1L HfSe₂/Nb(110) by ML-r2SCAN+rVV10 with HSE06 band edges (remark: this method failed a lab check) => electron barrier 0.23 eV
B2Ge2O7 (C2/m), Ag on B's site by an ML model of the study of a defect (r2SCAN, against HSE06's band edges, with one trapped carrier's self-interaction removed) (remark: further charges may be stable) => defect's formation energy in mid-gap, under the growth that favours it 3.65 eV
RuAl(110) on top of WO₃(010) (monoclinic tungsten trioxide structure) by ML-r2SCAN+rVV10 with HSE06 band edges => electron barrier -0.08 eV
Pnma Ca₃AsN(110) with a P4̄m2 AlInP₂(112) [zincblende (110)] overlayer by ML-r2SCAN+rVV10 with HSE06 band edges => valence offset (film less substrate) -0.99 eV